Estimates, from a fitted model

ML-estimated melting temperature T_m [K]
Na$_{3}$BAs$_{2}$: 854
PbBr$_{4}$: 394
orthorhombic CsBaBr$_{3}$ [No. 62]: 1014
orthorhombic CdInSbS$_{4}$ [No. 40]: 1011
LaHO$_{2}$: 1530
La$_{3}$K$_{2}$Te$_{4}$Cl$_{9}$: 879
BaSiNiO$_{4}$: 1908
Tl9GdSe6 [I4/m]: 938
SnIrS3: 1310
AgCoO$_{4}$: 789
FeIn: 1209
Ba2Eu: 979
Re$_{3}$Na$_{3}$Si$_{2}$O$_{16}$: 924
Mn$_{15}$Gd$_{4}$: 1423
NaGa: 739
Na$_{8}$O$_{6}$Pb: 1230